# Approximate values from a learned model for materials that may not exist (not simulated directly)

Calculations on LaPb3 on InAlP2(001) with ML-r2SCAN with HSE06 band edges (remark: this method failed a lab check) yield an electron barrier of 0.9 eV.
With ML-r2SCAN with HSE06 band edges, we obtain for the ZrPd₃/GaN (0001̄) interface (remark: this method failed a lab check) an electron barrier of 1.0 eV.